| Compound | Theory | Remark | Energy of formation ΔEf [eV atom⁻¹] |
|---|---|---|---|
| amorphous As0.6Ga0.29Sb0.11 | ML-r2SCAN+rVV10 | a learned potential made the glass | -0.12 |
| Co0.6Hf0.23B0.17 glass | ML-DFT-r2SCAN | a learned potential made the glass | -0.17 |
| amorphous hafnium zirconium lanthanum oxynitride (Hf0.52Zr0.27La0.21O1.703N0.128) | ML-r2SCAN+rVV10 | a learned potential made the glass | -3.58 |
| amorphous Fe55Mn17Ta16Ti12 | ML-DFT-r2SCAN | a learned potential made the glass | 0.12 |
| amorphous Ti0.55Nb0.3Zr0.15O2.15 | ML-r2SCAN+rVV10 | a learned potential made the glass | -3.21 |
| amorphous Al0.69Ti0.17Mg0.14O1.51 | ML-r2SCAN+rVV10 | a learned potential made the glass | -3.21 |
| Ni0.43P0.32Au0.25 glass | ML-DFT-r2SCAN | a learned potential made the glass | -0.21 |
| amorphous BCH (atomic ratio B:C:H = 28:59:13, mass density 2.743 g cm⁻³) | ML-r2SCAN+rVV10 | a learned potential made the glass | 0.45 |
| amorphous tellurium magnesium oxynitride (Te0.78Mg0.22O1.273N0.338) | ML-r2SCAN+rVV10 | a learned potential made the glass | -1.21 |
| amorphous BAlOx (B:Al = 78:22) | ML-r2SCAN+rVV10 | a learned potential made the glass | -2.67 |
| amorphous Si84Sc16 oxynitride with 5% N | ML-r2SCAN+rVV10 | a learned potential made the glass | -2.95 |
| Fe0.58Si0.25W0.1B0.07 glass | ML-DFT-r2SCAN | a learned potential made the glass | -0.01 |
| amorphous Fe46B24N30 | ML-DFT-r2SCAN | a learned potential made the glass | -0.05 |
| amorphous Zr0.61P0.25Sr0.14O1.98 | ML-r2SCAN+rVV10 | a learned potential made the glass | -3.35 |
| amorphous Hf0.8Al0.14Ti0.06Ox | ML-r2SCAN+rVV10 | a learned potential made the glass | -3.65 |
| amorphous Ti0.4Ge0.36Ta0.24O2.12 | ML-r2SCAN+rVV10 | a learned potential made the glass | -2.65 |
| amorphous Fe0.56Si0.44 | ML-DFT-r2SCAN | a learned potential made the glass | -0.09 |
| amorphous Si61Al22P17 oxide | ML-r2SCAN+rVV10 | a learned potential made the glass | -2.89 |
| Fe0.58P0.22Sc0.16C0.04 glass | ML-DFT-r2SCAN | a learned potential made the glass | -0.32 |
| amorphous Zr0.66N0.34 | ML-DFT-r2SCAN | a learned potential made the glass | -1.09 |
| amorphous Ga0.61Zr0.39O1.7 | ML-r2SCAN+rVV10 | a learned potential made the glass | -2.70 |
| amorphous Zn0.67Si0.2Ga0.13O1.27 | ML-r2SCAN+rVV10 | a learned potential made the glass | -2.00 |
| amorphous Hf37Zr34La29 oxide | ML-r2SCAN+rVV10 | a learned potential made the glass | -3.74 |
| amorphous B0.59Si0.23Al0.13Y0.05O1.61 | ML-r2SCAN+rVV10 | a learned potential made the glass | -2.78 |